amorphous Se71Sn18Ge11 by ML-r2SCAN+rVV10 (remark: a learned potential made the glass) -> Young's modulus of elasticity 17.7 GPa